RuSi in No. 198, Ru vacancy by ML-r2SCAN with HSE06 band edges (remark: further charges may be stable) → (0/-) acceptor level above the valence band 0.01 eV
EuSn$_2$N$_2$ in No. 166 by ML-r2SCAN+rVV10 → ω$_p$ 1.81 eV
bismuth vanadium chromium oxide (BiVCrO₆) in P312, absolute temperature 300 K by ML-r2SCAN+U → isotopically pure κ$_{ph}$ 3.4 W m⁻¹ K⁻¹
Si0.8125Ge0.1875/Ge on Si0.0625Ge0.9375(110) by ML-HSE06 + SOC (remark: this method failed a lab check) → VBO (Si$_{0.8125}$Ge$_{0.1875}$ − Ge) -0.50 eV